# Neural-network predictions for materials that may not exist (not first-principles results)

According to ML-HSE06, C13F19N3O2 in P21 has a predicted energy band gap of 4.82 eV.

According to ML-DD-r²SCANH with spin-orbit coupling, YInTeSe2 in R3m has a predicted energy band gap of 1.74 eV.

According to ML-r²SCAN, a (110)-oriented PbSnO4 surface in Cmmm has a VBM depth below vacuum of 7.67 eV.

According to ML-HSE06 with spin–orbit coupling, In0.5625Ga0.4375As/InP on GaAs(110) (remark: this method failed a lab check) has a valence-band edge of In0.5625Ga0.4375As above that of InP of 0.47 eV.